{"compound": "O-terminated diamond(111)–Nb4N5 interface", "method": "ML-r²SCAN with HSE06 band edges", "remark": "this method failed a lab check", "n-type Schottky barrier height [eV]": 3.45}
{"compound": "Be2GeO4", "space_group": "I-4, no. 82", "system": "point defect Be_i", "method": "ML-r²SCAN with HSE06 band edges", "remark": "further charges may be stable", "transition level ε(0/−) measured from the VBM [eV]": 5.60}
{"compound": "Hf4RhZn", "space_group": "P4/mmm, no. 123", "system": "Rh vacancy (V_Rh) diffusion, path: the easiest", "method": "ML-r²SCAN on a learned potential's paths", "diffusion barrier [eV]": 1.79}
{"compound": "Ca2InVO6", "space_group": "Fm-3m", "method": "ML-r2SCAN", "mh [mₑ]": 1.79}
{"compound": "LiCuGa2S4", "space_group": "I-4, no. 82", "method": "ML-HSE06+D3", "ΔEf [eV per atom]": -0.92}
{"compound": "Er3Si5 on c-BN(110)", "method": "ML-r2SCAN", "energy per unit interface area [J/m²]": 2.72}
{"compound": "AlSb0.3125As0.6875/GaAs heterostructure on InP(001)", "method": "ML-HSE06 + spin-orbit coupling", "remark": "this method failed a lab check", "valence band discontinuity ΔEv (positive if higher in AlAs0.6875Sb0.3125) [eV]": -0.30}
{"compound": "MgAl4InSnAs7", "space_group": "R3, no. 146", "system": "point defect Mg_Al", "method": "ML-r²SCAN+rVV10 with HSE06 band edges", "remark": "further charges may be stable", "transition level ε(0/−) measured from the VBM [eV]": 0.08}
{"compound": "CaY2Ag2O5", "space_group": "Immm, no. 71", "method": "ML-r2SCAN", "mh [mₑ]": 1.40}
{"compound": "TaTl3V3FeO16", "space_group": "C2/c, no. 15", "method": "ML-r²SCAN, quasi-harmonic to first order", "direction-averaged linear expansion coefficient αL(300 K) computed with the r2SCAN functional [ppm/°C]": 5.6}
{"compound": "AgMg(110) on top of SrF2(110)", "method": "ML-r²SCAN+rVV10 with HSE06 band edges", "n-type Schottky barrier height [eV]": 2.30}
{"compound": "Sr2Au3Al4Sb", "space_group": "P-4m2, no. 115", "method": "ML-r2SCAN", "ΔEf [eV per atom]": -0.63}
{"compound": "Hf21Al19N60 glass (at.%)", "method": "ML-r2SCAN", "remark": "a learned potential made the glass; the modulus is about 15% above a fully relaxed glass's", "Young modulus [GPa]": 185}
{"compound": "Cr3Y2Se8", "space_group": "C2/m", "method": "ML-HSE06", "predicted Eg [eV]": 0.00}
{"compound": "AuSn(10-11)/YScO3(100) interface", "method": "ML-r²SCAN+rVV10 with HSE06 band edges", "remark": "this method failed a lab check", "n-type Schottky barrier height [eV]": 2.94}
{"compound": "BaRh2O4(311)", "space_group": "Fd-3m, no. 227", "method": "ML-r2SCAN", "surface energy per unit area [J/m²]": 1.21}